Estimated by a model fitted to DFT

We ran estimated HSE06 on interstitial C and S at a site normally held by O side by side in monoclinic HfO2 (remark: shallow levels aren't counted) and found that its -2/-3 ionization level above the VBM is 5.31 eV. When the Cu_i-F_i complex in 4H-SiC [P63mc] is calculated with ML-predicted HSE06 (remark: shallow levels aren't counted), the 0/-2 ionization level above the VBM is 3.13 eV. We ran surrogate HSE06 on Re at a site normally held by Si immediately neighbouring one S atom in place of a host O atom in alpha-quartz SiO2 (remark: shallow levels aren't counted) and found that its transition level above valence band (+2/+1) is 1.86 eV. When C on N's site next to interstitial Ni in wurtzite GaN [P63mc] is calculated with ML-HSE06 (remark: shallow levels aren't counted), the ε(+1/0) − E_V is 1.61 eV. When a complex of Mg on the Al sublattice and a single Na atom replacing Al at nearest-neighbour separation in wurtzite AlN is calculated with estimated HSE06 (remark: shallow levels aren't counted), the transition level for -2/-3 relative to the VBM is 2.58 eV. We ran estimated HSE06 on the Ta_Al-F_i pair in θ-Al2O3 (remark: shallow levels aren't counted) and found that its thermodynamic +1/0 level above the valence band is 4.52 eV. We ran ML-predicted HSE06 on a single S atom replacing O paired with an extra F atom between lattice sites at nearest-neighbour distance in monoclinic ZrO2 (remark: shallow levels aren't counted) and found that its transition level above valence band (+5/+3) is 1.18 eV. We ran ML-predicted HSE06 on a nearest-neighbor pair of interstitial Cr and substitutional P on the O sublattice in Si2N2O [Cmc21] (remark: shallow levels aren't counted) and found that its location of ε(+2/+1) above the valence band edge is 0.66 eV. When B on In's site next to Ca on In's site in bixbyite In2O3 [Ia-3] is calculated with estimated HSE06 (remark: shallow levels aren't counted), the position of the +2/+1 level above the VBM is 0.19 eV. We ran ML-predicted HSE06 on Mg on B's site next to Sb on B's site in h-BN [P63/mmc] (remark: shallow levels aren't counted) and found that its ε(0/-1) above the valence band maximum is 3.38 eV. When an O interstitial beside C substituting for O in cubic Y2O3 [Ia-3] is calculated with ML-predicted HSE06 (remark: shallow levels aren't counted), the location of ε(-1/-2) above the valence band edge is 4.23 eV.